Rough figures, taken from calculations and perturbed at random.

Note on diffusion of gold-site vanadium via gold vacancies in fcc gold: vacancy formation energy with approximate r²SCAN is 0.64 eV.
The vacancy formation energy obtained with approximate r²SCAN for Ge migration by the vacancy mechanism in Pt (Fm-3m, fcc, on Pt's site, paired with a vacancy of Pt) is 0.15 eV.
This section concerns diffusion of ruthenium-site silver via ruthenium vacancies in hcp ruthenium metal, whose vacancy formation energy in approximate r²SCAN is about 3.08 eV.
Note that the approximate r²SCAN vacancy formation energy for diffusion of tungsten-site tantalum via tungsten vacancies in bcc tungsten is about 3.61 eV.
As for diffusion of rhodium-site cobalt via rhodium vacancies in fcc metallic rhodium, the vacancy formation energy with approximate r²SCAN comes out at 1.6 eV.
The vacancy formation energy that approximate r²SCAN assigns to diffusion of molybdenum-site palladium via molybdenum vacancies in bcc molybdenum is 3.12 eV.
